Machine-learning estimates for materials that may not exist:

| Compound | Symmetry | System | Method | Ionization potential [eV] |
|---|---|---|---|---|
| Sr3Se2O | Cc | (010) surface, from the bulk band edges | ML-r2SCAN+rVV10 | 4.3 |
| Na4CdBr6 | R-3c | (01-12) surface, from the bulk band edges | ML-r2SCAN+rVV10 | 6.5 |
| CaCl2 | Fm-3m | (110) surface, from the bulk band edges | ML-r2SCAN+rVV10 | 7.2 |
| Lu2Si2O7 | P21/c | (10-4) surface, from the bulk band edges | ML-DFT (r2SCAN) | 7.5 |